Calculated results with some random noise added

| Compound | Space group | Case | Theory | Migration energy (Em) for three-dimensional transport [eV] |
|---|---|---|---|---|
| MgO | Fm-3m | H migration by the interstitial mechanism, rock-salt, charge +1 | approximate DFT (r2SCAN) | 0.22 |